Q: What does ML-r2SCAN give for CaIr₂Zn₉ (I4₁/amd)?
A: The A^U is 0.36.